# Properties predicted by machine learning

With ML-r2SCAN with HSE06 band edges, we obtain for S on the Cd site (S(Cd)) in rhombohedral ordered CdTe0.75S0.25 [R3m] (at the defect's most favorable μ limit) (remark: further charges may be stable) a formation energy E_f of the defect with charge +1 for a Fermi level at the top of the valence band of 2.27 eV. With ML-r2SCAN with HSE06 band edges, we obtain for an O self-interstitial (O(i)) in rhombohedral zinc metagermanate [R-3] (at the defect's most favorable μ limit) (remark: further charges may be stable) a formation energy E_f of the defect with charge +1 for a Fermi level at the top of the valence band of 2.55 eV. With ML-r2SCAN+rVV10 with HSE06 band edges, we obtain for Si at the Ga position (Si(Ga)) in triclinic ZnGa2TeSe3 [P1] (at the defect's most favorable μ limit) (remark: further charges may be stable) a formation energy E_f of the defect with charge +1 for a Fermi level at the top of the valence band of -0.46 eV. Calculations on F at the O position (F(O)) in orthorhombic yttrium molybdate [Pba2] (at the defect's most favorable μ limit) with ML-r2SCAN with HSE06 band edges (remark: further charges may be stable) yield a formation energy E_f of the defect with charge +1 for a Fermi level at the top of the valence band of -2.14 eV. With ML-r2SCAN with HSE06 band edges, we obtain for N at the O position (N(O)) in orthorhombic BaZn2Si2O7 [Cmcm] (at the defect's most favorable μ limit) (remark: further charges may be stable) a formation energy E_f of the defect with charge +1 for a Fermi level at the top of the valence band of 1.70 eV. With ML-r2SCAN+rVV10 with HSE06 band edges, we obtain for S on Sc's site in CsScS2 [P-1] (in the growth that favours it most) (remark: further charges may be stable) a formation energy E_f of the defect with charge +1 for a Fermi level at the top of the valence band of 0.91 eV. Calculations on F at the Te position (F(Te)) in orthorhombic BaRh2Ge4Te6 [Pbca] (at the defect's most favorable μ limit) with ML-r2SCAN with HSE06 band edges (remark: further charges may be stable) yield a formation energy E_f of the defect with charge +1 for a Fermi level at the top of the valence band of 1.12 eV. Calculations on S vacancy in NbNS [R3m] (in the growth that favours it most) with ML-r2SCAN+rVV10 with HSE06 band edges (remark: further charges may be stable) yield a formation energy E_f of the defect with charge +1 for a Fermi level at the top of the valence band of 1.26 eV. Calculations on the S vacancy (V(S)) in orthorhombic K2PdS (potassium palladium sulfide) [Cmcm] (at the defect's most favorable μ limit) with ML-r2SCAN with HSE06 band edges (remark: further charges may be stable) yield a formation energy E_f of the defect with charge +1 for a Fermi level at the top of the valence band of 1.30 eV. With ML-r2SCAN with HSE06 band edges, we obtain for Gd at the Ca position (Gd(Ca)) in rhombohedral CaY2ZrO6 (calcium yttrium zirconium oxide) [R3] (at the defect's most favorable μ limit) (remark: further charges may be stable) a formation energy E_f of the defect with charge +1 for a Fermi level at the top of the valence band of -4.74 eV. With ML-r2SCAN with HSE06 band edges, we obtain for N at the O position (N(O)) in cubic ordered Mg0.25Cd0.75O [P-43m] (at the defect's most favorable μ limit) (remark: further charges may be stable) a formation energy E_f of the defect with charge +1 for a Fermi level at the top of the valence band of 2.58 eV. Calculations on Sb on Si's site in Ag2CdSiTe2Se2 [C2] (in the growth that favours it most) with ML-r2SCAN+rVV10 with HSE06 band edges (remark: further charges may be stable) yield a formation energy E_f of the defect with charge +1 for a Fermi level at the top of the valence band of 0.40 eV. With ML-r2SCAN with HSE06 band edges, we obtain for Se on the Mg site (Se(Mg)) in tetragonal ordered MgSe0.5S0.5 [P4mm] (at the defect's most favorable μ limit) (remark: further charges may be stable) a formation energy E_f of the defect with charge +1 for a Fermi level at the top of the valence band of 0.91 eV. Calculations on Li on Sr's site in SrGa2Si2O8 [C2/c] (in the growth that favours it most) with ML-r2SCAN with HSE06 band edges (remark: further charges may be stable) yield a formation energy E_f of the defect with charge +1 for a Fermi level at the top of the valence band of 2.73 eV. With ML-r2SCAN+rVV10 with HSE06 band edges, we obtain for the Sb vacancy (V(Sb)) in triclinic SbAsS4 [P-1] (at the defect's most favorable μ limit) (remark: further charges may be stable) a formation energy E_f of the defect with charge +1 for a Fermi level at the top of the valence band of 0.34 eV. Calculations on H in an interstitial position (H(i)) in monoclinic lanthanum zirconate [C2/m] (at the defect's most favorable μ limit) with ML-r2SCAN with HSE06 band edges (remark: further charges may be stable) yield a formation energy E_f of the defect with charge +1 for a Fermi level at the top of the valence band of -2.30 eV. With ML-r2SCAN with HSE06 band edges, we obtain for La at the Ba position (La(Ba)) in orthorhombic BaNdGaO4 (barium neodymium gallium oxide) [P2_12_12_1] (at the defect's most favorable μ limit) (remark: further charges may be stable) a formation energy E_f of the defect with charge +1 for a Fermi level at the top of the valence band of -3.01 eV. Calculations on Sn at the Si position (Sn(Si)) in trigonal silicon nitride [P31c] (at the defect's most favorable μ limit) with ML-r2SCAN with HSE06 band edges (remark: further charges may be stable) yield a formation energy E_f of the defect with charge +1 for a Fermi level at the top of the valence band of 2.06 eV. Calculations on N at the Te position (N(Te)) in orthorhombic Cs2Te3 (cesium telluride) [Cmc2_1] (at the defect's most favorable μ limit) with ML-r2SCAN+rVV10 with HSE06 band edges (remark: further charges may be stable) yield a formation energy E_f of the defect with charge +1 for a Fermi level at the top of the valence band of 3.67 eV. Calculations on Y at the Ba position (Y(Ba)) in monoclinic Ba3P2Se8 [P2_1/c] (at the defect's most favorable μ limit) with ML-r2SCAN+rVV10 with HSE06 band edges (remark: further charges may be stable) yield a formation energy E_f of the defect with charge +1 for a Fermi level at the top of the valence band of 0.40 eV. With ML-r2SCAN+rVV10 with HSE06 band edges, we obtain for F at the S position (F(S)) in tetragonal germanium disulfide [I4_1/acd] (at the defect's most favorable μ limit) (remark: further charges may be stable) a formation energy E_f of the defect with charge +1 for a Fermi level at the top of the valence band of -0.39 eV. Calculations on vanadium at the Sn position in tetragonal MgIn2SnAs4 (magnesium indium tin arsenide) [I-42m] (at the defect's most favorable μ limit) with ML-r2SCAN+rVV10 with HSE06 band edges (remark: further charges may be stable) yield a formation energy E_f of the defect with charge +1 for a Fermi level at the top of the valence band of 1.62 eV. Calculations on an O self-interstitial (O(i)) in monoclinic lanthanum disilicate [P2_1/m] (at the defect's most favorable μ limit) with ML-r2SCAN with HSE06 band edges (remark: further charges may be stable) yield a formation energy E_f of the defect with charge +1 for a Fermi level at the top of the valence band of 1.35 eV. With ML-r2SCAN with HSE06 band edges, we obtain for a Sm-for-Mg substitution in magnesium zinc selenide (MgZn3Se4) [P-43m] (at the defect's most favorable μ limit) (remark: further charges may be stable) a formation energy E_f of the defect with charge +1 for a Fermi level at the top of the valence band of -0.21 eV.